A fitted model's guesses.

Crystal  Space group  Theory  Largest harvesting figure [GPa]
Ba2EuAlO5  Ima2  ML-r2SCAN meta-GGA  3.31